Machine-learning estimates for materials that may not exist

[ML-r2SCAN+rVV10] a-Ta0.8Al0.15Zr0.05O2.33 (remark: a learned potential made the glass): density = 6.96 g/cm³
[ML-DFT-r2SCAN] tetragonal Au3Al4Sc (I4/mmm): heat of formation = -0.52 eV atom⁻¹
[ML-DFT-r2SCAN] orthorhombic OsMo2H2 (Pnnm): bulk modulus = 296 GPa
[ML-r2SCAN+rVV10 with HSE06 band edges] ML GaTe contacted by Pd(111) (remark: this method failed a lab check): electron Schottky barrier = 0.97 eV
[ML-r2SCAN+rVV10] a-Zn0.35Si0.35Mg0.19Al0.11O1.41 (remark: a learned potential made the glass): density = 3.52 g/cm³
[ML-DFT-HSE06] NaCa3Mg8P7S (P3m1): predicted VBM–CBM gap = 2.09 eV
[ML-DFT-r2SCAN] orthorhombic In2ZnSiN4 (Pna2_1): electronic contribution to the dielectric constant from r2SCAN = 5.95
[ML-DFT-r2SCAN] trigonal BeNb3 (P321): average linear thermal expansion coefficient at 300 K = 6.7 ppm/K
[ML-r2SCAN+rVV10 with HSE06 band edges] tetragonal Bi2O2Se(112) covered by hexagonal MoS2(0001): valence band offset of MoS2 with respect to Bi2O2Se = -0.31 eV
[ML-HSE06 + SOC] interface of In0.6875Ga0.3125As with AlAs, (001) orientation, at the in-plane lattice constant of GaAs (remark: this method failed a lab check): conduction band offset of AlAs with respect to In0.6875Ga0.3125As = 0.65 eV
[ML-DFT-PBEsol] hexagonal Ca3Si5Sn9Rh18W2 (P-6m2): predicted VBM–CBM gap = 0.00 eV
[ML-DFT-r2SCAN] amorphous hafnium aluminum lanthanum oxynitride (Hf0.59Al0.21La0.2O1.514N0.187) (remark: a learned potential made the glass): low-frequency dielectric constant = 19.3